ML-r2SCAN predicts that glassy Ge0.88Ta0.12OxNy (N/(N+O) = 0.22) (remark: a learned potential made the glass) has a formation energy of -1.8 eV/atom. ML-r2SCAN+D3 gives glassy As23Ge23S54 (remark: a learned potential made the glass) a formation energy of -0.2 eV/atom.